Surrogate-model predictions

ML-estimated HSE06 hybrid DFT run on monoclinic HfO2 in P21/c, Be on Hf's site next to Re on Hf's site (remark: shallow levels aren't counted) finished: transition level above valence band (-3/-4) = 5.55 eV
ML-estimated HSE06 hybrid DFT run on theta-alumina, pair made of a substitutional As impurity at the Al site and a substitutional Si impurity at the O site (remark: shallow levels aren't counted) finished: transition level above valence band (+6/+4) = 1.02 eV
surrogate r2SCAN meta-GGA run on tetragonal tin monoxide in P4/nmm, Pdᵢ diffusion, neutral charge state finished: migration barrier = 0.71 eV
ML-HSE06 hybrid DFT run on wurtzite aluminum nitride, pair made of a substitutional C impurity at the N site and a Li interstitial (remark: shallow levels aren't counted) finished: transition level above valence band (+4/+2) = 0.04 eV
estimated HSE06 hybrid DFT run on zinc-blende indium phosphide, pair made of a substitutional As impurity at the In site and a substitutional Mg impurity at the In site (remark: shallow levels aren't counted) finished: transition level above valence band (+1/0) = 0.87 eV
ML-HSE06 hybrid DFT run on alpha-quartz silica, pair made of a substitutional Hf impurity at the Si site and a substitutional Se impurity at the O site finished: binding energy (positive if they attract) (Hf_Si(0) + Se_O(+2) + 2 h⁺ → Hf_Si–Se_O(+4)) = 2.37 eV
ML-estimated HSE06 hybrid DFT run on wurtzite gallium nitride in P6₃mc, pair made of a substitutional Hf impurity at the Ga site and a substitutional O impurity at the N site finished: binding energy (positive if they attract) (between neutral defects) = -0.25 eV
ML-HSE06 hybrid DFT run on 3C-silicon carbide, pair made of a substitutional Be impurity at the Si site and a F interstitial finished: binding energy (positive if they attract) (Be_Si(-1) + F_i(+1) → Be_Si–F_i(0)) = 2.45 eV
ML-HSE06 hybrid DFT run on zinc-blende gallium arsenide in F4̄3m, pair made of a substitutional S impurity at the As site and a substitutional Ti impurity at the Ga site finished: binding energy (positive if they attract) (Fermi level at the valence band's top) = -0.37 eV
ML-predicted HSE06 hybrid DFT run on anatase (titanium dioxide), pair made of a substitutional Al impurity at the Ti site and a substitutional Sc impurity at the Ti site (remark: shallow levels aren't counted) finished: transition level above valence band (0/-2) = 1.17 eV
ML-predicted HSE06 hybrid DFT run on antiferrodistortive strontium titanate, pair made of a substitutional Cu impurity at the Sr site and a substitutional Na impurity at the Ti site finished: binding energy (positive if they attract) (Fermi level at the conduction band's bottom) = 0.19 eV
ML-predicted HSE06 hybrid DFT run on diamond cubic silicon, pair made of Ca on a lattice site and a C interstitial finished: binding energy (positive if they attract) (Ca_Si(-1) + C_i(0) → Ca_Si–C_i(-1)) = 1.51 eV
estimated r2SCAN meta-GGA run on zinc-blende boron arsenide in F4̄3m, diffusion of the Zr_B-V_B complex, 2- charge state finished: migration barrier = 3.88 eV
ML-estimated HSE06 hybrid DFT run on wurtzite ZnO in P63mc, interstitial Cu next to interstitial Cu finished: binding energy (positive if they attract) (Cu_i(+2) + Cu_i(+2) → Cu_i–Cu_i(+4)) = -1.31 eV
ML-HSE06 hybrid DFT run on rhombohedral lanthanum aluminate, pair made of a substitutional F impurity at the O site and a Be interstitial finished: binding energy (positive if they attract) (F_O(+1) + Be_i(0) → F_O–Be_i(+1)) = 0.3 eV
surrogate HSE06 hybrid DFT run on baddeleyite (zirconia), pair made of a substitutional Fe impurity at the Zr site and a substitutional Mg impurity at the Zr site finished: binding energy (positive if they attract) (Fe_Zr(-1) + Mg_Zr(-2) → Fe_Zr–Mg_Zr(-3)) = -0.24 eV